Estimates for ideal, clean interfaces

Crystal; Method; Remark; Work of separation [J/m^2]
CuAu-I-type MnPt(110) on orthorhombic Cr₃C₂(101); estimated r²SCAN+rVV10; -; 4
trigonal TiS₂(0001) on rhombohedral IrF₃(0001); estimated r²SCAN+rVV10; -; 1.06
fcc Cu(110) on orthorhombic WP₂(111); estimated r²SCAN+rVV10; -; 2.76
I4/mcm Hf2Si(101) on P42/nmc Nb4O5(101); estimated r²SCAN+rVV10; -; 3.55
cubic Laves phase LuIr₂(110) on CsCl-type ErMg(110); estimated r²SCAN+rVV10; -; 3.97
cubic YH₂(111) on hexagonal BaAg₅(101̄0); estimated r²SCAN+rVV10; -; 1.29
tetragonal CuMnAs(100) on cubic GaP(100); estimated r²SCAN+rVV10; this method failed a lab check: work of separation; 1.79
tetragonal Ta₂B(211) on tetragonal Ba₃In₂O₆(001); estimated r²SCAN+rVV10; this method failed a lab check: work of separation; 2.04
tetragonal WB(001) on rhombohedral Sb₂Te₃(0001); estimated r²SCAN+rVV10; this method failed a lab check: work of separation; 0.92
Cu₃Au(111)/KMgF₃(110) interface; estimated r²SCAN+rVV10; this method failed a lab check: a work of adhesion's change between two substrates; 0.48
tetragonal HfH₂(101) on orthorhombic CaBr₂(100); estimated r²SCAN+rVV10; this method failed a lab check: work of separation; 0.22
R-3 CaPtF6(01-12) on R-3c NaNO3(10-11); estimated r²SCAN+rVV10; -; 0.48
NiAl(110) on Al-ended V2AlC(0001) (211 MAX structure); estimated r²SCAN+rVV10; this method has passed no lab check, and failed one on pairs that react; 3.09
CuPd(110)/N-terminated Ta₂N(1̄21̄1) interface; estimated r²SCAN+rVV10; this method has passed no lab check, and failed one on pairs that react; 3.37
P6/mmm ZrB2(10-11) on I4/mmm WSi2(001); estimated r²SCAN+rVV10; -; 3.46
cubic YB₆(111) on palmierite-type Ba₃P₂O₈(0001); estimated r²SCAN+rVV10; this method failed a lab check: work of separation; 0.62